Estimates, from a fitted model

Each compound, then its ML-estimated compression modulus [GPa]
SiC$_{1.017}$W$_{0.0015}$B$_{0.0135}$ | 213
Ce$_{0.9}$La$_{0.1}$ScO$_{3}$ | 171
CdF | 60
Ba$_{0.81}$Mn$_{0.19}$S | 48.8
VN$_{2}$ | 294
Nd$_{7}$O$_{12}$ | 146
MgTm$_{2}$H$_{8}$ | 72
PbLiSr (#189) | 31.2